Surrogate-model predictions

According to estimated DFT-HSE06, interstitial Ni adjacent to O replacing C in 4H-SiC has a binding energy (positive if bound) for Fermi energy at the conduction band edge of 1.39 eV. At the ML-DFT-HSE06 level, Ca on Zn's site next to Ga on Zn's site in wurtzite ZnO (space group P63mc) shows a binding energy (positive if bound) for Fermi energy at the valence band edge of 0.05 eV. According to ML-estimated DFT-HSE06, interstitial Fe adjacent to Se replacing P in GaP has a binding energy (positive if bound) for Se_P (q = +1) + Fe_i (q = 0) ⇌ (Se_P–Fe_i) (q = +1) of 0.04 eV. At the ML-estimated DFT-HSE06 level, Al on Ge's site next to Mg on Ge's site in α-quartz GeO2 (space group P3121) shows a binding energy (positive if bound) for Al_Ge (q = -1) + Mg_Ge (q = 0) ⇌ (Al_Ge–Mg_Ge) (q = -1) of 0.77 eV.